Estimates for ideal, clean interfaces

| crystal | theory | remark | work of separation [J/m²] |
|---|---|---|---|
| monoclinic GdTaO4(010) with a rhombohedral Pt3Te4(0001) overlayer | ML-estimated r²SCAN+rVV10 | this method failed a lab check: work of separation | 0.37 |
| tetragonal SnO2(110) with a SiO2(100) [P41212] overlayer | ML-estimated r²SCAN+rVV10 | - | 2.94 |
| I4/mcm Ta5Si3(110) on Pm-3m LaMg(110) | ML-estimated r²SCAN+rVV10 | - | 2.76 |
| Fm-3m NaI(100) on F-43m GaN(111)A | ML-estimated r²SCAN+rVV10 | - | 0.61 |
| orthorhombic KCuO2(010) with a hexagonal SrAgP(10-12) overlayer | ML-estimated r²SCAN+rVV10 | - | 0.91 |
| Re(0001) on B-ended Mo2B(001) (CuAl2 structure) | ML-estimated r²SCAN+rVV10 | this method has passed no lab check, and failed one on pairs that react | 5.42 |
| tetragonal In(001) with a cubic Sr3SnO(100) overlayer | ML-estimated r²SCAN+rVV10 | - | 1.19 |
| I4mm Pb2ZrTiO6(110) [perovskite (100)] on R-3m LiCoO2(10-14) | ML-estimated r²SCAN+rVV10 | - | 2.29 |
| rhombohedral B(01-12) with an orthorhombic Ca2Si(001) overlayer | ML-estimated r²SCAN+rVV10 | - | 2.31 |
| cubic MgAg(110) with a tetragonal CuAl2(211) overlayer | ML-estimated r²SCAN+rVV10 | - | 2.07 |
| R3m GeTe(11-20) on Pm-3m Sr3BiN(110) | ML-estimated r²SCAN+rVV10 | - | 0.82 |
| trigonal HfTe2(0001) with an orthorhombic V2C(111) overlayer | ML-estimated r²SCAN+rVV10 | - | 1.61 |